Output of a DFT surrogate for known or invented materials.

[ML-r2SCAN+rVV10 with HSE06 band edges] 6H SiC(0001)A/trigonal Si3N4(10-10): VBO (SiC relative to Si3N4) = 0.86 eV
[ML-r²SCAN] a-SiO2/a-HfO2 heterostructure with a ternary oxide interlayer of 75 cation% La and 25 cation% Bi (remark: a learned potential made the glass; this method failed a lab check; the HfO2 is largely crystalline): Vth change = -0.710 V
[ML-r²SCAN] titanium monoaluminide (Pm-3m, No. 221), Al and Ti on each other's sites, charge: 0: formation energy of a pair of neighbouring anti-site defects = 1.02 eV
[ML-r²SCAN] BaCuSb2Ge (I4mm): electrical resistivity at 300 K = 27.2 μΩ-cm
[ML-r2SCAN+rVV10] P-4m2 InGaP2(112) [zincblende (110)] on Pnnm FeP2(001) (remark: this method failed a lab check): work of separation per unit area = 1.70 J m-2
[ML-r2SCAN+rVV10 with HSE06 band edges] rhombohedral CaPtF6(01-12)/orthorhombic AlGaN2(100) [wurtzite (11-20)]: VBO (CaPtF6 relative to AlGaN2) = -1.79 eV
[ML-r2SCAN+rVV10] Zr-terminated CaZrO3(010)/Al3Sc(111) interface (remark: this method failed a lab check): interface separation energy = 1.32 J m-2
[ML-r2SCAN+rVV10 with HSE06 band edges] bcc Mo(110)/orthorhombic BaCeO3(010) (remark: this method failed a lab check): n-type Schottky barrier = 0.89 eV